ML estimates for possibly hypothetical materials (not first-principles results)

Q: What does ML-r2SCAN meta-GGA give for Sc8RhAu2 (C2/m)?
A: The estimated energy band gap is 0.0 eV.